Rough figures, taken from calculations and perturbed at random

wurtzite AlN (space group P63mc), Hf occupying one Al site in the first coordination shell of O at a site normally held by N
functional: approximate HSE06
binding energy associated with Hf_Al(0) + O_N(+1) → Hf_Al–O_N(+1): 0.72 eV